# Approximate values from a learned model for known or invented materials (not simulated directly)

formula; functional; remark; conduction band offset ΔEc (positive if lower in the first layer) [eV]
Ba₀.₅Sr₀.₅Zr₀.₂₅Sn₀.₇₅O₃/KTa₀.₅Nb₀.₅O₃, pseudomorphic on KTa₀.₅Nb₀.₅O₃(001); an ML model of a dielectric-dependent hybrid+SOC; this method failed a lab check; -1.64
Ca₀.₅Sr₀.₅Zr₀.₂₅Sn₀.₇₅O₃/BaSnO₃, pseudomorphic on PbHfO₃(001); an ML model of a dielectric-dependent hybrid+SOC; this method failed a lab check; -2.02